Estimates, from a fitted model

# ML-estimated band gap [eV]; ML-estimated melting point [K]; ML-estimated electronic dielectric constant; ML-estimated bulk modulus [GPa]
Cs3 O4 Se1 (P2/c) | 4.27 925 2.8 24
Ag7 Ba1 Cs3 S6 | 1.62 1134 5.5 36
Cd₀.₇₉Hg₀.₂₁Se | 0.97 1348 7.2 51
Li₂TiTe₀.₉₆Mo₀.₀₄O₆ (Pnn2) | 3.49 1368 4.2 110
K0.08Tl1.92SnAs2O6 | 2.95 904 4.2 39
KEuGe0.75P0.25Se4 | 1.51 1013 6.3 24
Li1.6Na0.4S | 4.13 1393 3.6 38
As1.96Ba0.04Se3 | 1.89 663 10 19
CdGa1.8Al0.2S4 | 3.48 1360 5.2 49
Ag1 Br6 Rb2 Sb1 (Fm3̄m) | 2.12 759 4.8 23
Mn2 O7 Sc2 Sr1 | 1.70 2001 5.0 150
Ag5 Cl2 S4 V1 | 1.48 870 6.2 39
K2 O16 Ru3 Se3 | 1.77 974 3.9 36
Br4 Hg3 Mg1 Se2 | 2.21 715 4.9 22
Yb3OsO7 (C2221) | 1.62 2053 5.6 160
Sb2PCoO6 | 2.85 1071 3.8 54